Approximate values: calculated results with some random noise added.

Result for In-doped Ni at 550 K, approximate r2SCAN level, free energy of segregation to grain boundaries: about -0.9 eV.
Property: free energy of segregation to grain boundaries; system: Co-doped Cu at 550 K; approximate r2SCAN value: about -0.12 eV.
The approximate r2SCAN data give the free energy of segregation to grain boundaries for Nb-doped Rh at 650 K as about -0.2 eV.
Entry for F-doped Ag at 850 K: approximate r2SCAN free energy of segregation to grain boundaries = about -0.6 eV.
Going by approximate r2SCAN, the free energy of segregation to grain boundaries for Br-doped W at 900 K should be about -1.83 eV.
Entry for Ir in Cu at 750 K: approximate r2SCAN free energy of segregation to grain boundaries = about 0.13 eV.
In this work, the free energy of segregation to grain boundaries for K-doped Au at 650 K at the approximate r2SCAN level is -0.85 eV.
We consider B in Ru at 750 K, for which the approximate r2SCAN free energy of segregation to grain boundaries is about -1.4 eV.
Note on Br in Ta at 650 K: free energy of segregation to grain boundaries with approximate r2SCAN is -1.20 eV.
The table lists the approximate r2SCAN free energy of segregation to grain boundaries for Tl-doped W at 900 K as about -1.61 eV.
